{"formula": "WO8P2", "sg": "No. 14", "xc": "ML-r²SCAN", "ε(0)": 8.0}
{"formula": "ZrTeO4", "sg": "No. 15", "xc": "ML-r²SCANh", "ε(0)": 31.9}
{"formula": "Au4AgI5", "sg": "No. 20", "xc": "ML-HSEsol", "ε(0)": 6.05}
{"formula": "TlLa2AcO6", "sg": "No. 162", "xc": "ML-r²SCAN", "ε(0)": 21.0}
{"formula": "La2CaBaO2F6", "sg": "No. 51", "xc": "ML-r²SCAN", "ε(0)": 14.8}
{"formula": "K(SeO3)F", "sg": "P21/c", "xc": "ML-r²SCAN", "ε(0)": 5.06}
{"formula": "ZnSrO2", "sg": "No. 63", "xc": "ML-PBEsol+U", "ε(0)": 14.5}
{"formula": "MoZnMg2O6", "sg": "No. 146", "xc": "ML-r²SCAN", "ε(0)": 20.4}
{"formula": "CuK3S2", "sg": "No. 167", "xc": "ML-r²SCAN and r²SCAN+rVV10", "ε(0)": 5.64}
{"formula": "BiAgO2", "sg": "No. 194", "xc": "ML-r²SCAN", "ε(0)": 27.2}
{"formula": "Sn2Al2O7", "sg": "No. 116", "xc": "ML-HSE", "ε(0)": 11.1}
{"formula": "CuSbS2", "sg": "No. 15", "xc": "ML-r²SCAN", "ε(0)": 19.6}
{"formula": "HfCaLu2O6", "sg": "No. 14", "xc": "ML-HSE", "ε(0)": 24.6}
{"formula": "WNd2BaO7", "sg": "No. 14", "xc": "ML-r²SCAN", "ε(0)": 23.2}
{"formula": "Ba3TiP2O11", "sg": "P3", "xc": "ML-r²SCANh", "ε(0)": 11.8}
{"formula": "C7H5LiO5S", "sg": "No. 173", "xc": "ML-r²SCAN and r²SCAN+rVV10", "ε(0)": 4.13}